# Properties predicted by machine learning (not first-principles results)

ML-r²SCAN run on monoclinic BiLa3O6(001) (P21/m, #11) finished: E_surf = 0.59 J/m2